Surrogate-model predictions

At the surrogate HSE06 level, the complex formed by a substitutional palladium atom and a substitutional phosphorus atom in diamond cubic silicon (space group Fd3̄m, cubic) shows a binding energy (positive if they attract) (between neutral defects) of 1.14 eV.
At the ML-HSE06 level, the complex formed by a substitutional titanium atom and a substitutional phosphorus atom in cubic diamond (carbon) shows a binding energy (positive if they attract) (P_C(+1) + Ti_C(+1) → P_C–Ti_C(+2)) of -1.44 eV.
According to ML-HSE06, the complex formed by lithium in an interstitial position and potassium in an interstitial position in alpha-quartz silica (space group P3₂21, trigonal) has a binding energy (positive if they attract) (K_i(+1) + Li_i(+1) → K_i–Li_i(+2)) of -1.02 eV.
According to surrogate HSE06, Sr on Hf's site next to interstitial Na in HfO2 (space group Pca21) has a binding energy (positive if they attract) (Fermi level at the conduction band's bottom) of 0.28 eV.
At the ML-HSE06 level, B on Zr's site next to C on O's site in monoclinic ZrO2 (space group P21/c) shows a binding energy (positive if they attract) (B_Zr(-1) + C_O(-2) → B_Zr–C_O(-3)) of 0.53 eV.
At the surrogate HSE06 level, the complex formed by an oxygen dopant on a carbon site and a fluorine dopant on a carbon site in 3C-silicon carbide shows a binding energy (positive if they attract) (F_C(+1) + O_C(+1) → F_C–O_C(+2)) of 0.46 eV.
According to ML-estimated HSE06, Ca on La's site next to interstitial Mn in rhombohedral LaAlO3 (space group R-3c) has a binding energy (positive if they attract) (Fermi level at the valence band's top) of 0.95 eV.
At the ML-estimated HSE06 level, the complex formed by vanadium in an interstitial position and carbon in an interstitial position in wurtzite gallium nitride shows a binding energy (positive if they attract) (between neutral defects) of 2.23 eV.
According to ML-HSE06, Mo on Ga's site next to interstitial C in β-Ga2O3 (space group C2/m) has a binding energy (positive if they attract) (Mo_Ga(+1) + C_i(+2) → Mo_Ga–C_i(+3)) of -0.81 eV.
At the ML-HSE06 level, the complex formed by a magnesium dopant on an indium site and a silver dopant on an indium site in c-indium oxide shows a binding energy (positive if they attract) (between neutral defects) of 0.95 eV.
According to surrogate HSE06, the complex formed by nitrogen in an interstitial position and an indium dopant on a titanium site in rutile titanium dioxide has a binding energy (positive if they attract) (In_Ti(-1) + N_i(+2) → In_Ti–N_i(+1)) of 0.28 eV.
At the ML-predicted HSE06 level, the complex formed by carbon in an interstitial position and a fluorine dopant on an oxygen site in cubic scandium oxide shows a binding energy (positive if they attract) (F_O(-1) + C_i(-2) → F_O–C_i(-3)) of 1.17 eV.
According to ML-estimated HSE06, the complex formed by a beryllium dopant on an indium site and a boron dopant on an indium site in zinc-blende indium phosphide (space group F4̄3m, cubic) has a binding energy (positive if they attract) (between neutral defects) of -0.16 eV.
At the surrogate HSE06 level, As on Zn's site next to interstitial Cr in InGaZnO4 (space group P2/m) (an ordered alloy) shows a binding energy (positive if they attract) (As_Zn(+1) + Cr_i(+1) → As_Zn–Cr_i(+2)) of 0.12 eV.
According to ML-predicted HSE06, the complex formed by potassium in an interstitial position and a manganese dopant on an aluminum site in w-aluminum nitride has a binding energy (positive if they attract) (between neutral defects) of 4.2 eV.
At the estimated HSE06 level, Cd on Zn's site next to S on O's site in wurtzite ZnO (space group P63mc) shows a binding energy (positive if they attract) (Cd_Zn(+1) + S_O(0) → Cd_Zn–S_O(+1)) of 0.19 eV.